Surrogate-model predictions for known or invented materials (not simulated directly)

| crystal | space group | functional | result |
|---|---|---|---|
| CaYSc17 | R3m | ML-r2SCAN | estimated energy band gap 0.00 eV |
| MgZn4HgTe6 (001) | C222, orthorhombic | ML-r2SCAN+rVV10 | surface energy γ 0.43 J/m2 |
| Th3CeC4 | P4/mmm, tetragonal | ML-r2SCAN+rVV10 | bulk modulus 137 GPa |
| BeTe(110) covered by ScIn3 | - | ML-r2SCAN | γ_int 0.15 J/m2 |